Surrogate-model predictions

rhombohedral KSmS2(0001) on top of trigonal TiS2(0001) by estimated r²SCAN+rVV10 => ideal work of separation 0.39 J m⁻²
cubic CoSi2(111) on top of hexagonal Ru(10-11) by estimated r²SCAN+rVV10 => ideal work of separation 4.56 J m⁻²
cubic YbIn(100) on top of cubic BaF2(111) by estimated r²SCAN+rVV10 (remark: this method failed a lab check: work of separation) => ideal work of separation 0.76 J m⁻²
Fm-3m Ac(111) on Cmcm CrB(111) by estimated r²SCAN+rVV10 => ideal work of separation 2.96 J m⁻²
P4/nmm LaOBr(001) on Pnma SrHfO3(010) by estimated r²SCAN+rVV10 => ideal work of separation 0.52 J m⁻²
hexagonal WSe2(0001) on top of cubic CdO(100) by estimated r²SCAN+rVV10 => ideal work of separation 0.49 J m⁻²
I41/amd WB(001) on Pm-3m YAg(100) by estimated r²SCAN+rVV10 => ideal work of separation 3.69 J m⁻²
Al(111)/Li3PO4(110) by estimated r²SCAN+rVV10 (remark: this method failed a lab check: a work of adhesion's change between two substrates) => ideal work of separation 0.55 J m⁻²